Estimates, from a fitted model

# ML-estimated volume per atom [Å³ per atom]; ML-estimated melting temperature [K]; ML-estimated thermal conductivity κ [W/(m K)]
FeN3H2P2Br, 13.8 804 4.48
Zn2Sb, 22 672 19.8
ErS22, 26 467 1.75
SrSc2O4, 12.6 2392 4.48
GeO5, 14.9 470 4.14
Cu2C12As2O7, 15.8 747 4.20
ErMn2SO4F3, 13.4 1239 1.78
LiH7Si5N2O4, 12.4 646 3.24